Estimates, from a fitted model

Table. ML-estimated volume per atom [Å³].
Rb3.4K0.6SiO4, 19.70
OsB1.4Si0.6 [P63/mmc], 10.10
orthorhombic RbSmCdO3 [Cmcm, no. 63], 17.02
Na2Pt3B, 15.53
Ta0.1Ag0.9, 17.05
C3H10N14O2, 9.38
Nd4GaSbSe9, 25.6
Hf5Sb4, 21.7
NdH4C6ClO2, 12.26
Bi7Sb3O18, 14.41
monoclinic CaCrO7Se2 [P21/c, no. 14], 13.94
Na(CuS)2, 17.25
Lu2In4Ge2Ni, 21.0
CrS6N6, 18.92
Lu2Sn, 26.0
Si6Ag4H6I5NO2, 23.0
In2P3H3O10, 12.87
orthorhombic NiPPd [Pnma, no. 62], 12.49
Sr2V4(PbO6)3, 14.69
Tm3Mg29Si4B10, 17.87
Li2GePbO5, 11.59
Si5H8O2TeCl4, 18.88
Nb3H2O2F9, 12.43
Cr2SbS2, 18.24